Machine-learned estimates follow: all values approximate what the named method would give, and none is a calculation or measurement. Some random noise has been added.

The defect binding energy (pair and separate parts all uncharged, positive means bound) that ML-HSE06 assigns to LaAlO3 (R-3c) with one Al atom in an interstitial position sitting right next to Mn at an interstitial site is about 1.67 eV.
[ML-HSE06] The binding energy (separated minus paired, all defects neutral) for the first-neighbour pair formed by a single B interstitial and the C interstitial in SiO2 (P3221) is about 4.1 eV.
What does ML-HSE06 give for the binding energy (separated minus paired, all defects neutral) of a defect pair in SnO2 with Sc substituting for Sn next to the Li_i defect? 2.7 eV.
Turning to a pair of adjacent defects in Hf0.5Zr0.5O2 in hafnia's polar orthorhombic form, with Hf and Zr in alternate (001) planes comprising the Sc interstitial and substitutional Co on the Hf site, the ML-HSE06 binding energy (drop in energy from two distant neutral defects to one neutral pair) amounts to 7.47 eV.
System: a pair of adjacent defects in θ-Al2O3 comprising substitutional Ni on the Al site and the F_i defect; functional: ML-HSE06; pair stabilization energy (energy saved by combining two neutral defects into a neutral complex): 1.27 eV.
With ML-HSE06, the pair stabilization energy (energy saved by combining two neutral defects into a neutral complex) for Ca occupying one C site adjacent to substitutional Ti in C is about 2.4 eV.
In the ML-HSE06 description of a defect pair in Al2O3 (C2/m) with Ni at an interstitial site next to Te occupying one O site, the neutral-state binding energy is 0.3 eV.
The ML-HSE06 data give the defect-defect binding energy for the Cu interstitial with substitutional Zn on the Ga site as its nearest neighbour in GaN (remark: all defects neutral) as 3.4 eV.
If you need the pairing energy (isolated neutral defects minus neutral pair, positive if bound) for the nearest-neighbour configuration of Sb on the As sublattice and C occupying one As site in zinc-blende GaAs, ML-HSE06 gives 0.24 eV.
Checked the ML-HSE06 association energy (energy released on pairing, with all species neutral) for a complex of Al on the Hf sublattice and interstitial Ta at nearest-neighbour separation in Hf0.5Zr0.5O2 in hafnia's polar orthorhombic form, with Hf and Zr in alternate (001) planes and got 5.62 eV.
We report the ML-HSE06 pair binding strength (energy by which the neutral pair lies below its separate neutral constituents) for InGaZnO4 (P2/m) with Ti substituting for In sitting right next to the Pt_In substitutional defect as about -0.06 eV.
Entry for substitutional C on the Se site adjacent to Si on the W sublattice in monolayer WSe2: ML-HSE06 pair dissociation energy (energy needed to split the neutral pair into isolated neutral defects) = 1.76 eV.
